Surrogate-model predictions

| Formula | Symmetry | Case | Theory | Remark | Result |
|---|---|---|---|---|---|
| c-In₂O₃ | - | substitutional Ca on the In site paired with substitutional Ca on the In site | ML-predicted HSE06 | - | binding energy E_b (positive means attraction) for Ca_In× + Ca_In× -> (Ca_In–Ca_In)× 0.9 eV |
| h-BN | P63/mmc | Cl on N's site next to interstitial Li | ML-HSE06 | shallow levels aren't counted | ε(+3/+1) − E_v 1.96 eV |
| diamond-cubic Ge | - | vacancy paired with Zn on a lattice site | estimated HSE06 | shallow levels aren't counted | ε(0/-1) − E_v 0.06 eV |
| 3C-SiC | F-43m | Te on C's site next to interstitial Li | ML-estimated HSE06 | - | binding energy E_b (positive means attraction) for Te_C•• + Liᵢ• -> (Te_C–Liᵢ)••• -0.71 eV |
| low quartz (SiO₂) | - | interstitial Cu paired with a vacancy on the Si sublattice | ML-predicted HSE06 | - | binding energy E_b (positive means attraction) for Fermi energy at the conduction band edge 1.54 eV |
| zinc blende InP | - | substitutional Ta on the In site paired with substitutional C on the P site | ML-estimated HSE06 | - | binding energy E_b (positive means attraction) for C_P′ + Ta_In•• -> (C_P–Ta_In)• 0.78 eV |
| alpha-Al₂O₃ | - | interstitial N paired with substitutional Y on the Al site | ML-HSE06 | - | binding energy E_b (positive means attraction) for Fermi energy at the conduction band edge 0.35 eV |
| 2H-WSe₂ | - | substitutional Mn on the W site paired with substitutional Cl on the Se site | surrogate HSE06 | - | binding energy E_b (positive means attraction) for Cl_Se• + Mn_W′ -> (Cl_Se–Mn_W)× 0.92 eV |
| beta-Si3N4 | P63/m | Zn on Si's site next to interstitial Li | ML-HSE06 | - | binding energy E_b (positive means attraction) for neutral defects 5.55 eV |
| tetragonal rutile SnO₂ | - | interstitial Na paired with substitutional F on the O site | estimated HSE06 | - | binding energy E_b (positive means attraction) for neutral defects -0.32 eV |
| AlAs | F4̄3m, cubic | Re–vacancy pair moving on the Al sublattice, zinc-blende, charge state -3 | surrogate HSE06 | - | migration barrier 2.27 eV |
| zinc-blende GaP | F-43m | Sr on Ga's site next to Te on P's site | ML-HSE06 | - | binding energy E_b (positive means attraction) for Sr_Ga′ + Te_P• -> (Sr_Ga–Te_P)× 0.43 eV |
| MgO | Fm-3m | As on Mg's site next to Sc on Mg's site | estimated HSE06 | - | binding energy E_b (positive means attraction) for As_Mg′ + Sc_Mg× + e⁻ -> (As_Mg–Sc_Mg)′′ 1.32 eV |
| AlN | P6₃mc, hexagonal | Sb diffusing interstitially, wurtzite, charge state +5 | ML-r²SCAN | - | migration barrier 3.27 eV |
| InGaZnO4 | P2/m | La on Ga's site next to a vacancy of Ga, an ordered alloy | surrogate HSE06 | - | binding energy E_b (positive means attraction) for La_Ga× + V_Ga′′′ -> (La_Ga–V_Ga)′′′ 0.64 eV |
| diamond cubic Si | - | interstitial Cu paired with a vacancy | ML-predicted HSE06 | - | binding energy E_b (positive means attraction) for neutral defects 2.01 eV |
| C | Fd3̄m, cubic | As diffusing interstitially, diamond-cubic, charge state -1 | ML-estimated r²SCAN | - | migration barrier 5 eV |
| Y₃Al₅O₁₂ | Ia3̄d, cubic | Ru diffusing interstitially, garnet, charge state +1 | estimated r²SCAN | - | migration barrier 1.24 eV |
| zinc blende GaAs | F4̄3m, cubic | substitutional Cl on the As site paired with substitutional Al on the Ga site | ML-HSE06 | - | binding energy E_b (positive means attraction) for Fermi energy at the valence band edge 0.16 eV |
| HfZrO4 | Pc | La on Hf's site next to Li on Zr's site, an ordered alloy | ML-HSE06 | shallow levels aren't counted | ε(0/-1) − E_v 1.15 eV |
| cubic Y₂O₃ | - | interstitial Na paired with substitutional Lu on the Y site | ML-HSE06 | - | binding energy E_b (positive means attraction) for Lu_Y× + Naᵢ′ -> (Lu_Y–Naᵢ)′ 0.26 eV |
| rutile GeO2 | P42/mnm | K on Ge's site next to N on O's site | estimated HSE06 | - | binding energy E_b (positive means attraction) for neutral defects 1.97 eV |
| ZrO₂ | P2₁/c, monoclinic | Al diffusing interstitially, monoclinic, charge state +1 | surrogate HSE06 | - | migration barrier 2.44 eV |
| monoclinic HfO₂ | P2₁/c, monoclinic | substitutional Si on the Hf site paired with substitutional I on the O site | estimated HSE06 | shallow levels aren't counted | ε(+7/+5) − E_v 0.23 eV |